{"formula": "amorphous Si72Na28 oxide", "xc": "ML-r²SCAN+rVV10", "remark": "a learned potential made the glass", "mean cation coordination number": 4.3}